crystal, space group, method, upper limit of the phonon spectrum [cm-1]
TiNbO3N, C2/m, ML-r2SCAN, 994
Cr2Fe4BiAsO12, P-1, ML-r²SCAN+U, 773